| compound | theory | electron barrier height [eV] |
|---|---|---|
| Re(0001) on SiO2(0001) (quartz structure) | ML-r²SCAN+rVV10 with HSE06 band edges | 2.68 |
| titanium nitride (001) bonded to antifluorite-structured sodium oxide (110) | ML-r²SCAN+rVV10 with HSE06 band edges | -0.01 |
| bismuth(0001) bonded to paratellurite-structured tellurium dioxide (101) | ML-r²SCAN+rVV10 with HSE06 band edges | 1.50 |
| molybdenum(110) bonded to Ca-terminated orthorhombic perovskite-structured calcium stannate (010) | ML-r²SCAN+rVV10 with HSE06 band edges | 0.07 |
| indium(101) bonded to boron nitride (0001) (layered boron nitride type) | ML-r²SCAN+rVV10 with HSE06 band edges | 2.68 |
| silver(001) bonded to rutile-structured magnesium fluoride (101) | ML-r²SCAN+rVV10 with HSE06 band edges | 2.90 |
| potassium(110) bonded to rhombohedral trifluoride-structured aluminum fluoride (01−12) | ML-r²SCAN+rVV10 with HSE06 band edges | 1.52 |
| CuZn(110) bonded to orthorhombic perovskite-structured yttrium orthoaluminate (100) | ML-r²SCAN+rVV10 with HSE06 band edges | 3.28 |
| Pd(001) on Li2O(110) (antifluorite structure) | ML-r²SCAN+rVV10 with HSE06 band edges | 4.05 |
| scandium(0001) bonded to Zr-terminated orthorhombic perovskite-structured calcium zirconate (010) | ML-r²SCAN+rVV10 with HSE06 band edges | 1.00 |
| NiAl(110) on In2O3(01−12) (corundum structure) | ML-r²SCAN+rVV10 with HSE06 band edges | -0.38 |
| cobalt(0001) bonded to scheelite-structured YLF(101) | ML-r²SCAN+rVV10 with HSE06 band edges | 4.26 |
| nickel(111) bonded to scheelite-structured calcium tungstate (112) | ML-r²SCAN+rVV10 with HSE06 band edges | 1.42 |
| silver(001) bonded to orthorhombic perovskite-structured sodium tantalate (001) | ML-r²SCAN+rVV10 with HSE06 band edges | 0.21 |
| thallium(0001) bonded to wurtzite-structured zinc oxide (10−10) | ML-r²SCAN+rVV10 with HSE06 band edges | -0.03 |
| titanium nitride (001) bonded to bismite-structured bismuth oxide (−101) | ML-r²SCAN+rVV10 with HSE06 band edges | 0.72 |
| copper(001) bonded to lithiophosphate-structured lithium phosphate (010) | ML-r²SCAN+rVV10 with HSE06 band edges | 4.13 |
| TiN(001) on SrO(110) (rock salt structure) | ML-r²SCAN+rVV10 with HSE06 band edges | 0.78 |
| potassium(110) bonded to rock salt-structured lithium chloride (001) | ML-r²SCAN+rVV10 with HSE06 band edges | 1.73 |
| CuZn(110) bonded to orthorhombic perovskite-structured strontium hafnate (001) | ML-r²SCAN+rVV10 with HSE06 band edges | 2.17 |
| CuAu(101) bonded to zirconia(110) (polar orthorhombic hafnia type) | ML-r²SCAN+rVV10 with HSE06 band edges | 2.48 |
| CuAu(101) bonded to rutile-structured magnesium fluoride (110) | ML-r²SCAN+rVV10 with HSE06 band edges | 3.19 |
| gold(001) bonded to K-terminated cubic perovskite-structured potassium magnesium fluoride (001) | ML-r²SCAN+rVV10 with HSE06 band edges | 5.96 |
| rhodium(001) bonded to X2 oxyorthosilicate-structured yttrium orthosilicate (−111) | ML-r²SCAN+rVV10 with HSE06 band edges | 3.35 |